Estimates, from a fitted model

For each compound: ML-estimated cell parameter c [angstroms]; ML-estimated highest optical phonon frequency [cm⁻¹]
Re0.37Ru0.63 (space group P63/mmc) | 6.71, 224
K2BaNb4O12 (space group P4/nbm) | 13.31, 898
HfCuSiP (space group P4/nmm) | 9.57, 395
Tl0.1749Ti5.061Al0.4081Ge2.356 (space group No. 193) | 5.54, 403
Cd0.96Ag0.04 (space group No. 194) | 6.62, 124
Ho3Rh (space group No. 194) | 7.63, 159
NbPPt (space group No. 189) | 4.223, 418
BeCu2MnSe4 (space group No. 82) | 9.27, 458